# A fitted model's guesses

Calculations on a dilute Cu impurity in Pd (P6/mmm, #191) with ML-r²SCAN yield a heat of solution from its element of -0.15 eV.
With ML-r2SCAN+rVV10, we obtain for Sn$_2$AgLiTe$_6$Se$_4$ (P$\bar{1}$, #2) a mean electron effective mass of 0.35 m_e.
Calculations on KTaO$_3$/PbHfO$_3$ on a (001) NdScO$_3$ substrate with an ML model of a dielectric-dependent hybrid + spin-orbit coupling (remark: this method failed a lab check) yield a hole barrier from the first layer into the second of -0.88 eV.
Calculations on AuF2 (Pbca) with ML-r2SCAN+rVV10 yield a predicted band gap of 0.98 eV.